# Machine-learning estimates for materials that may not exist

With ML-r²SCAN, we obtain for La$_{3}$Zr$_{3}$Zn$_{4}$Ni$_{2}$Sn$_{3}$ in C2/m, monoclinic an interband ε$_{2}$ averaged over 800–2500 nm of 32.7.